Surrogate-model predictions for possibly hypothetical materials (not simulated directly)

Ge₂S₂Se₄Si (Amm2, orthorhombic)
functional: ML-r²SCAN and r²SCAN+rVV10
clamped-ion dielectric permittivity ε(∞): 5.54

Co2(AsO4)(OH) (Pnnm)
functional: ML-r²SCAN+U and HSE06
clamped-ion dielectric permittivity ε(∞): 3.18

NaMg4As3 (R-3m)
functional: ML-HSE06
clamped-ion dielectric permittivity ε(∞): 7.55

Cs₅P₆Se₂₀Y₃ (Cmcm, orthorhombic)
functional: ML-r²SCAN and r²SCAN+rVV10
clamped-ion dielectric permittivity ε(∞): 5.08

Ag₂Cu₂P₁₀PbSi₉ (Pbca, orthorhombic)
functional: ML-r2SCAN
r2SCAN electronic dielectric constant: 12.7

K₃S₄Ta (I4̄3m, cubic)
functional: ML-r2SCAN
r2SCAN electronic dielectric constant: 3.56

Co₃O₇Ta (C2, monoclinic)
functional: ML-HSE06
clamped-ion dielectric permittivity ε(∞): 5.96

NH4BeBr3 (Pnma)
functional: ML-HSE06
clamped-ion dielectric permittivity ε(∞): 2.92

Co2(TeO3)F2 (Pnma)
functional: ML-r²SCAN+U and HSE06
clamped-ion dielectric permittivity ε(∞): 3.45

Co₃O₁₂Sn₄Sr (Im3̄, cubic)
functional: ML-HSE06, on the structure from r²SCAN+U
clamped-ion dielectric permittivity ε(∞): 4.21

AlDyGaNdO₆ (P1̄, triclinic)
functional: ML-r2SCAN
clamped-ion dielectric permittivity ε(∞): 4.12

BBe₃CeS₇Zn (Pmc2₁, orthorhombic)
functional: ML-r2SCAN
clamped-ion dielectric permittivity ε(∞): 5.97

Ag₃Al₆Au₃O₁₅Y₂ (P1̄, triclinic)
functional: ML-HSE06, on the structure from r²SCAN
clamped-ion dielectric permittivity ε(∞): 4.76

Ba3LaAl2Cd3As7 (Pnma)
functional: ML-r2SCAN
clamped-ion dielectric permittivity ε(∞): 10.6

HfO₉Sr₃V₂ (C2, monoclinic)
functional: ML-HSE06
clamped-ion dielectric permittivity ε(∞): 4.89

MoB2O6 (Cm)
functional: ML-HSE06
clamped-ion dielectric permittivity ε(∞): 3.14